- Sr5ZnGa6S15 [Ama2], N on S's site: ML-r2SCAN with HSE06 band edges (remark: further charges may be stable) E(+1/0) - E_VBM 0.59 eV